Machine-learning estimates for known or invented materials

[ML-r2SCAN+rVV10 with HSE06 band edges] TiGe2(001)/Pb3O4(100) Schottky contact (remark: this method failed a lab check): Φ_Bn = 0.10 eV
[an ML model of a dielectric-dependent hybrid + SOC] BiScO3/KNbO3 heterojunction, coherently strained to (001)-oriented Ba0.5Sr0.5Sn0.25Ge0.75O3 (remark: this method failed a lab check): VBM of the first layer relative to the second layer = 0.86 eV
[ML-r2SCAN+U] TbTiO3F (space group No. 14), at 300 kelvin: phonon thermal conductivity of the isotopically pure crystal = 4.0 W m⁻¹ K⁻¹
[ML-r2SCAN+rVV10] P-3m1 Mg3Sb2(10-11) on Fm-3m Cu(111) (remark: this method failed a lab check): work of separation W_sep = 1.48 J m⁻²
[ML-DFT-r2SCAN] Pt6Sn2B (space group No. 225): plasma energy ħω_p = 3.91 eV
[ML-DFT-r2SCAN] Ba10AcBi9O30 (space group P-1): effective mass of holes = 0.79 mₑ
[ML-r2SCAN+rVV10] GaIrS3 (space group No. 62): shear elastic modulus = 29.5 GPa
[ML-DFT-r2SCAN] ScTi4P5 (space group C2/c): electrical resistivity at 300 K = 29.9 μΩ cm